Values estimated by a neural network (not calculations)

According to ML-RPBE, the (001) surface of NbPt5 [P2/m] has a RPBE adsorption energy of O of 1.64 eV. At the ML-r2SCAN meta-GGA level, the W(Ge) alloy at 600 K shows a free energy change per solute atom on segregation from the bulk to grain boundaries of -1.51 eV. According to ML-r2SCAN meta-GGA, Co1 Ir1 Ni1 V1 [Pmmm] has a B0 of 243 GPa. At the ML-r2SCAN meta-GGA level, Cu3 Pt3 Sc2 [Pmmm] shows an E_form of -0.76 eV per atom. At the ML-r²SCAN+rVV10 level, CsNdSe2 [R-3m] shows an E_form of -2.04 eV per atom. At the ML-r²SCAN+U level, Co1 Mg2 O4 [P4_122] shows an estimated band gap of 1.53 eV. At the ML-r²SCAN+rVV10 level, Pm-3m ThRh3(100) on Pm-3m TmAu(111) (remark: this method failed a lab check) shows a work of interfacial separation of 4.38 J m-2. At the ML-r²SCAN with HSE06 band edges level, 3C-SiC(110) with a CuSe2 overlayer (remark: this method failed a lab check) shows an n-type Schottky barrier of 0.22 eV. According to ML-r²SCAN with hybrid band edges, a Zr0.6Ca0.4O1.6 gate dielectric on 1L MoS2 (remark: a learned potential made the glass; this method failed a lab check) has an electron injection barrier of 3.05 eV. At the ML-r2SCAN meta-GGA level, Al32 As31 Bi1 [P-43m] shows an average LTC at 300 K excluding isotope scattering, from r2SCAN Boltzmann transport calculations of 44 W/(m·K). According to ML-r²SCAN on a learned potential's paths, Zn vacancy hopping in C1 Mn8 N3 Zn4 [C2/c] (path: the easiest) has an E_mig of 0.67 eV. At the ML-r2SCAN meta-GGA level, LaAsO4 [Cmc21] (remark: without LO-TO splitting) shows a top zone-centre optical mode of 839 cm-1. According to ML-r²SCAN with HSE06 band edges, Ni on Al's site in GaAlO3 [C2/m] (in the growth that favours it most) (remark: further charges may be stable) has a formation energy for EF in the middle of the band gap of 0.85 eV. According to ML-r2SCAN meta-GGA, Cs2 I4 O6 Pr2 Se1 Te1 [P2_1/m] (temperature: 300) has an average LTC at 300 K excluding isotope scattering, from r2SCAN Boltzmann transport calculations of 0.38 W/(m·K). At the ML-r²SCAN+rVV10 level, Zn16Si16N31H [P1] shows a modulus of rigidity of 124 GPa. At the ML-r²SCAN+rVV10 with HSE06 band edges level, a cubic YN(100)/hexagonal ZnO(0001)A junction shows a valence-band offset (YN minus ZnO) of 1.64 eV. At the ML-HSE06 hybrid DFT level, the (010) facet of Ho3 Nb1 O7 [P2_1/c] (from the bulk band edges) (remark: 4f levels left out) shows an E_vac − E_VBM of 7.19 eV. According to ML-r2SCAN meta-GGA, P2 Rh1 Sr1 Ti1 [I-4m2] has a B0 of 84 GPa. According to ML-r2SCAN meta-GGA, Li1 Na2 Se18 Y15 [P4/mmm] has a B0 of 72 GPa. At the ML-r2SCAN meta-GGA level, the (100) facet of Pd3 Pt1 Sn1 [Pnma] shows a surface energy σ of 1.49 J m-2. At the ML-r²SCAN+rVV10 level, Cl1 Ga1 Ni1 S2 [Cc] shows an E_form of -0.80 eV per atom. At the ML-HSE06 hybrid DFT level, Ge2 Mo5 O20 Sn3 [P-1] (remark: without LO-TO splitting) shows a top zone-centre optical mode of 921 cm-1. According to ML-r2SCAN meta-GGA, Li3NbO4·3H2O [R3] (remark: without LO-TO splitting) has a top zone-centre optical mode of 3444 cm-1. At the ML-r²SCAN+rVV10 level, the CrPSe4 bilayer (remark: this method failed a lab check) shows an interlayer separation energy of 0.266 J m-2.